According to ML-DFT-r2SCAN, Zr in Ta at 550 K has a GB segregation free energy of -0.54 eV.

According to ML-DFT-r2SCAN, Sr-doped Ag at 650 K has a GB segregation free energy of -0.89 eV.

According to ML-DFT-r2SCAN, Rh-doped Pt at 900 K has a GB segregation free energy of 0.06 eV.

At the ML-DFT-r2SCAN level, Hg-doped W at 700 K shows a GB segregation free energy of -1.75 eV.